Within ML-r²SCAN+rVV10 with HSE06 band edges, monolayer Bi2Te3 on Pb(110) (remark: this method failed a lab check) is found to have a Schottky barrier to the conduction band of -0.77 eV. The (100) surface plane of Cs<sub>3</sub>NiBr<sub>5</sub> [I4/mcm] (from the bulk band edges) was studied in ML-r²SCAN+U+rVV10, where its IP equals 5.72 eV. the Bi (01-12)/MoTe<sub>2</sub> monolayer junction was studied in ML-r²SCAN+rVV10, where its energy per unit area to separate the interface into unrelaxed slabs equals 0.36 J m-2. SrY<sub>2</sub>PtO<sub>5</sub> [P4/mbm] was studied in ML-r²SCAN, where its shear modulus μ equals 57 GPa.